MgSnAs2 in I-42d was studied in ML-r2SCAN with spin–orbit coupling, where its spin-splitting parameter α of the valence band equals 0.1142 eV Å.

Within ML-r2SCAN+rVV10, TaHS2 in R3m is found to have an effective mass of conduction electrons within the a–b plane of 0.77 m₀.

CaCo(SO4)2 in P-1 was studied in ML-r2SCAN+U, where its valence-band density-of-states effective mass equals 10.1 m₀.

the InAsSb (Sb fraction 0.125)/CdSe heterojunction grown on InAs(001) was studied in ML-HSE06 with spin–orbit coupling, where its estimated band gap of CdSe equals 1.36 eV.

Within ML-r2SCAN with spin–orbit coupling, Ge3O5(OH)2 in C2/m is found to have a spin-splitting parameter α of the valence band of 0.0000 eV Å.

Within ML-r²SCAN, Ti3Pd2Sn in P4/mmm is found to have an absorptive part of the interband relative permittivity at 5 eV of 11.8.

Within ML-r2SCAN with spin–orbit coupling, Ni2P2O7 in C2/c is found to have a conduction-band spin-splitting constant α of 0.0000 eV Å.

CeMoO4Br in Pc was studied in ML-PBEsol+U, where its total integrated IR intensity equals 7323 km/mol.